Machine-learning estimates (not calculations)

Task: estimate the ML-r²SCAN result for amorphous Zr₀.₅₁Al₀.₂₉Hf₀.₂O₁.₈₅₅ (remark: a learned potential made the glass).
Answer: εs 19

Q: What does ML-HSE06 give for B₃₆Ca₂PSi₉ (space group No. 8)?
A: The estimated bandgap is 1.8 eV.

Task: estimate the ML-r²SCAN+rVV10 result for Nb and Sb on each other's sites in LaNbSb (space group No. 187) (charge: 0).
Answer: ΔE for site exchange of a nearby atom pair 2.0 eV

Task: estimate the ML-r²SCAN result for the (001) surface of Sc4Mg3Ru2 (space group P2/m).
Answer: surface energy 0.8 J m⁻²

Q: What does ML-r²SCAN give for TaNb4W4 (space group I4/mmm)?
A: The plasma energy is 6.7 eV.

Task: estimate the ML model of a dielectric-dependent hybrid with spin–orbit coupling result for the LaYO₃/BiScO₃ interface, strained to PbHfO₃ (001) (remark: this method failed a lab check).
Answer: Ec(BiScO₃) - Ec(LaYO₃) -2.7 eV

Task: estimate the ML-r²SCAN with HSE06 band edges result for a S atom occupying an As lattice site (SAs) in AsCd₂P₃Si₂ (space group No. 5) (remark: further charges may be stable).
Answer: ε(0/−) − Ev 1.8 eV

Q: What does ML-HSE06 give for a vanadium vacancy (Vac_V) in O₈SrThV₂ (space group No. 119) (remark: further charges may be stable)?
A: The ε(0/−) − Ev is 2.8 eV.

Task: estimate the ML-r²SCAN result for Mn₄S₂Se₃ (space group No. 12).
Answer: bulk elastic modulus 57 GPa

Q: What does ML-r²SCAN give for the (20-1) facet of Ga₁₃Te₂ (space group No. 12)?
A: The WF is 4.3 eV.

Q: What does ML-r²SCAN give for the (221) facet of O₄TiZr (space group No. 136)?
A: The surface energy is 1.1 J m⁻².

Q: What does ML-PBEsol give for the (11-20) facet of As₆InSi₁₈ (space group No. 156)?
A: The WF is 4.7 eV.

Q: What does ML-r²SCAN give for C₁₂Hf₂₉Si₆Te₅ (space group No. 156)?
A: The shear modulus is 98 GPa.

Q: What does ML-r²SCAN give for the (001) facet of CoInO₄Pm (space group No. 10) (remark: 4f levels left out)?
A: The IP is 4.8 eV.

Q: What does ML-r²SCAN with HSE06 band edges give for ErBi on O-terminated diamond(001) (remark: this method failed a lab check; 4f levels left out)?
A: The Ec − EF at the interface is 3.4 eV.

Task: estimate the ML-r²SCAN+U result for a neutral O vacancy in Sc2MoO6 (space group P2/c) (O-rich).
Answer: formation enthalpy 4.1 eV